Machine-learning estimates, not calculations

surrogate r2SCAN run on rocksalt MgO [Fm3̄m], boron diffusing interstitially, q=+1 finished: migration barrier = 1.97 eV
ML-estimated r2SCAN run on InGaZnO4 [P2/m], Co migration by the interstitial mechanism, ordered crystalline, charge 0 finished: migration barrier = 0.42 eV
estimated r2SCAN run on 4H-SiC [P6₃mc], chromium–vacancy pair moving on the silicon sublattice, q=-2 finished: migration barrier = 3.83 eV
surrogate r2SCAN run on SiGe [F-43m], Pd migration by the interstitial mechanism, ordered zinc-blende, charge +2 finished: migration barrier = 0.58 eV
estimated HSE06 run on zincblende CdTe [F4̄3m], zirconium diffusing interstitially, q=+2 finished: migration barrier = 1.34 eV
estimated HSE06 run on rutile SnO₂ [P4₂/mnm], germanium diffusing interstitially, q=+2 finished: migration barrier = 1.11 eV
ML-estimated r2SCAN run on tetragonal SrTiO₃ [I4/mcm], tantalum diffusing interstitially, q=+2 finished: migration barrier = 2.04 eV
surrogate r2SCAN run on fcc Pt [Fm3̄m], cadmium–vacancy pair moving on the platinum sublattice finished: migration barrier = 1.6 eV
ML-HSE06 run on zincblende AlAs [F4̄3m], niobium diffusing interstitially, q=+5 finished: migration barrier = 2.43 eV
ML-predicted r2SCAN run on hexagonal BN [P6₃/mmc], cobalt diffusing interstitially, q=+3 finished: migration barrier = 0.64 eV
surrogate r2SCAN run on zircon-type HfSiO₄ [I4₁/amd], cobalt diffusing interstitially, q=+3 finished: migration barrier = 1.08 eV
surrogate r2SCAN run on β-Si₃N₄ [P6₃/m], gallium diffusing interstitially, q=+3 finished: migration barrier = 0.14 eV
ML-predicted r2SCAN run on zincblende GaSb [F4̄3m], germanium diffusing interstitially, q=-2 finished: migration barrier = 0.93 eV
ML-estimated HSE06 run on polar orthorhombic HfO₂ [Pca2₁], tellurium–vacancy pair moving on the oxygen sublattice, q=-2 finished: migration barrier = 3.5 eV
ML-predicted r2SCAN run on rhombohedral YOF [R3̄m], hafnium diffusing interstitially, q=+1 finished: migration barrier = 1.78 eV
surrogate r2SCAN run on diamond-cubic Ge [Fd3̄m], manganese diffusing interstitially, q=0 finished: migration barrier = 0.33 eV
ML-predicted HSE06 run on ZnS [F-43m], W migration by the vacancy mechanism, zinc-blende, on Zn's site, paired with a vacancy of Zn, charge -3 finished: migration barrier = 1.74 eV
ML-estimated HSE06 run on bulk 2H-WSe₂ [P6₃/mmc], arsenic diffusing interstitially, q=-1 finished: migration barrier = 1 eV
ML-estimated r2SCAN run on GaP [F-43m], Te migration by the vacancy mechanism, zinc-blende, on P's site, paired with a vacancy of P, charge -2 finished: migration barrier = 3.16 eV
surrogate r2SCAN run on tetragonal ZrO₂ [P4₂/nmc], cobalt diffusing interstitially, q=+2 finished: migration barrier = 1.83 eV
ML-estimated r2SCAN run on bulk 2H-MoS₂ [P6₃/mmc], ruthenium diffusing interstitially, q=+1 finished: migration barrier = 1.17 eV
ML-estimated r2SCAN run on rocksalt TiC [Fm3̄m], germanium–vacancy pair moving on the carbon sublattice finished: migration barrier = 4.46 eV
ML-estimated r2SCAN run on zincblende BAs [F4̄3m], palladium diffusing interstitially, q=+2 finished: migration barrier = 1.56 eV
ML-HSE06 run on zincblende ZnSe [F4̄3m], tin–vacancy pair moving on the zinc sublattice, q=0 finished: migration barrier = 1.7 eV